Estimates for ideal, clean interfaces

With ML-r2SCAN+rVV10, we obtain for monoclinic ScTaO4 (110) on monoclinic BaBiO3 (10-1) a work of separation per unit area of 1.24 J/m².